Estimates for ideal, clean interfaces

Within ML-r2SCAN+rVV10, a film of tetragonal NbP(101) on L12 ThRh3(110) is found to have a work of separation of 4.51 J/m².
a film of K2NiF4-type Ba2ZrS4(110) on rhombohedral NaYS2(0001) was studied in ML-r2SCAN+rVV10, where its work of separation equals 0.3 J/m².
Within ML-r2SCAN+rVV10, P4/mmm CoPt(100) on P4/mmm FeNi(001) is found to have a work of separation of 5.32 J/m².
Within ML-r2SCAN+rVV10, a film of D03 LaMg3(100) on hexagonal Mg(0001) is found to have a work of separation of 1.39 J/m².
Within ML-r2SCAN+rVV10, a film of tetragonal ZrS(001) on antifluorite Na2Te(111) (remark: this method failed a lab check: work of separation) is found to have a work of separation of 0.26 J/m².
a film of cubic ZrMo2(111) on NaCl-type KH(100) was studied in ML-r2SCAN+rVV10 (remark: this method failed a lab check: work of separation), where its work of separation equals 1.18 J/m².
Within ML-r2SCAN+rVV10, Mg(0001)/ZnTiO3(0001) (ilmenite type) (remark: this method failed a lab check: a work of adhesion's change between two substrates) is found to have a work of separation of 1.37 J/m².
Within ML-r2SCAN+rVV10, a film of orthorhombic YGe(111) on distorted antiperovskite Ca3AsN(100) (remark: this method failed a lab check: work of separation) is found to have a work of separation of 1 J/m².
CuAu(101)/BaWO4(001) (scheelite type) was studied in ML-r2SCAN+rVV10 (remark: this method failed a lab check: a work of adhesion's change between two substrates), where its work of separation equals 0.61 J/m².
Within ML-r2SCAN+rVV10, Pnnm FeP2(001) on C2/m NiPS3(001) is found to have a work of separation of 0.89 J/m².
Within ML-r2SCAN+rVV10, a film of monoclinic Co2Al9(001) on tetragonal TiAl3(001) is found to have a work of separation of 4.08 J/m².
Within ML-r2SCAN+rVV10, Ba(110) on MgF2(110) (rutile structure) (remark: this method failed a lab check: a work of adhesion's change between two substrates) is found to have a work of separation of 0.57 J/m².
Within ML-r2SCAN+rVV10, a film of orthorhombic FeSe2(101) on cubic NaBr(100) is found to have a work of separation of 0.45 J/m².
Fm-3m Rh(100) on Pm-3m SrZrO3(110) was studied in ML-r2SCAN+rVV10 (remark: this method failed a lab check: work of separation), where its work of separation equals 1.78 J/m².
a film of hexagonal Zr(10-10) on orthorhombic Ta5B6(010) was studied in ML-r2SCAN+rVV10, where its work of separation equals 5.2 J/m².
Within ML-r2SCAN+rVV10, a film of cubic ScPt3(111) on trigonal Ti2O(0001) is found to have a work of separation of 5.54 J/m².
a film of hexagonal SrPd5(10-10) on monoclinic ZnV2O6(001) was studied in ML-r2SCAN+rVV10 (remark: this method failed a lab check: work of separation), where its work of separation equals 1.64 J/m².
Within ML-r2SCAN+rVV10, Mg(0001) on SnO2-ended BaSnO3(001) (cubic perovskite structure) (remark: this method failed a lab check: a work of adhesion's change between two substrates) is found to have a work of separation of 2.02 J/m².
a film of MoSi2-type OsAl2(101) on cubic NaCl(100) was studied in ML-r2SCAN+rVV10, where its work of separation equals 0.36 J/m².
a film of face-centered cubic Pd(110) on cubic CsPbF3(110) was studied in ML-r2SCAN+rVV10 (remark: this method failed a lab check: work of separation), where its work of separation equals 0.92 J/m².
a film of wurtzite-stannite Cu2CdSiS4(110) on orthorhombic AlGaN2(110) [wurtzite (10-10)] was studied in ML-r2SCAN+rVV10, where its work of separation equals 0.82 J/m².
a film of cubic CoSi2(111) on pyrite-type PdSb2(100) was studied in ML-r2SCAN+rVV10, where its work of separation equals 1.57 J/m².
Within ML-r2SCAN+rVV10, Pa-3 CuS2(100) on Pnnm In4Se3(010) (remark: this method failed a lab check: work of separation) is found to have a work of separation of 0.33 J/m².
Within ML-r2SCAN+rVV10, a film of tetragonal SrS2(112) on tetragonal Sm2O2Te(103) is found to have a work of separation of 0.87 J/m².